CoInBO₄ (space group P2/m, monoclinic) was studied in ML-HSE06 hybrid DFT, where its energy of formation equals -1.88 eV per atom.